Surrogate-model predictions

With estimated DFT-HSE06, we obtain for Cu on Si's site next to interstitial Li in α-quartz SiO2 (P3221) (remark: shallow levels aren't counted) an acceptor level (0/-1) above E<sub>v</sub> of 2.24 eV.